Machine-learning estimates, not calculations

1. hexagonal thulium(0001) on cubic titanium carbide (100): surrogate r2SCAN+rVV10 W_sep 3.05 J/m2
2. Pm-3m SrHg(100) on I4mm BaSrTi2O6(110) [perovskite (100)]: surrogate r2SCAN+rVV10 (remark: this method failed a lab check: work of separation) W_sep 2.75 J/m2
3. Fm-3m YB12(111) on Fm-3m Ca(111): surrogate r2SCAN+rVV10 W_sep 3.09 J/m2
4. P-3m1 Ag2BaS2(0001) on Fm-3m ZrO2(110): surrogate r2SCAN+rVV10 W_sep 0.98 J/m2
5. tetragonal titanium trialuminide (101) on rhombohedral ferric oxide (01-12): surrogate r2SCAN+rVV10 (remark: this method failed a lab check: work of separation) W_sep 3.03 J/m2
6. tetragonal copper dialuminide (101) on hexagonal beryllium(10-10): surrogate r2SCAN+rVV10 W_sep 2.64 J/m2
7. tetragonal CoGa3(001) on cubic calcium(100): surrogate r2SCAN+rVV10 W_sep 2.11 J/m2
8. hexagonal aluminum diboride (10-12) on delafossite cuprous chromite (1-102): surrogate r2SCAN+rVV10 (remark: this method failed a lab check: work of separation) W_sep 2.32 J/m2